Surrogate-model predictions

Compound  Method  Remark  Ideal work of separation [J m-2]
Na(110) on SnO2-ended BaSnO3(001) (cubic perovskite structure)  surrogate r2SCAN+rVV10  this method failed a lab check: a work of adhesion's change between two substrates  1.83
Sn(101)/MgAu(100) stack  surrogate r2SCAN+rVV10  -  1.58
Fe4N(110)/ThRh3(100) stack  surrogate r2SCAN+rVV10  -  4.68
HgF2(110)/Si(100) stack  surrogate r2SCAN+rVV10  -  4.18
P6/mmm ZrB2(11-20) on P-6m2 NbN(10-10)  surrogate r2SCAN+rVV10  -  2.95
Im-3m Nb(110) on Fddd BaAu2P4(001)  surrogate r2SCAN+rVV10  this method failed a lab check: work of separation  3.7
Bi(0001)/RuAl2(001) stack  surrogate r2SCAN+rVV10  this method failed a lab check: work of separation  1.42
NdB6(111)/Tc(0001) stack  surrogate r2SCAN+rVV10  -  3.08
fcc Co(111)/AlTaO4(010) stack  surrogate r2SCAN+rVV10  this method failed a lab check: work of separation  1.36
NbGa3(001)/MoGe2(101) stack  surrogate r2SCAN+rVV10  -  2.78
Al(111)/HoHg(111) stack  surrogate r2SCAN+rVV10  -  2.08
Fd-3m ZrW2(110) on Pm-3n Nb3Pt(110)  surrogate r2SCAN+rVV10  -  6.26
hexagonal GaN(11-20)/CaGeN2(001) stack  surrogate r2SCAN+rVV10  -  3.11
ScAl3(111)/LaGaO3(110) stack  surrogate r2SCAN+rVV10  this method failed a lab check: work of separation  1.38
YZn(111)/HfB12(111) stack  surrogate r2SCAN+rVV10  -  4.38
CaAg(001)/ScPd3(111) stack  surrogate r2SCAN+rVV10  -  2.35
HoTe(100)/BaAg2(112) stack  surrogate r2SCAN+rVV10  -  1.1
MoP2(111)/TaRu(111) stack  surrogate r2SCAN+rVV10  -  4.05
TaAs(103)/Mo2N(101) stack  surrogate r2SCAN+rVV10  -  3.45
Er(0001)/NbAs(103) stack  surrogate r2SCAN+rVV10  -  3.04
DyH2(111)/K2UO4(001) stack  surrogate r2SCAN+rVV10  this method failed a lab check: work of separation  0.56
Nb3Al2C(100)/ZrC(100) stack  surrogate r2SCAN+rVV10  -  2.84
Rb2O(111)/AuI(001) stack  surrogate r2SCAN+rVV10  -  0.41
Ba3SnO(110)/Ba4Sb2O(001) stack  surrogate r2SCAN+rVV10  this method failed a lab check: work of separation  0.58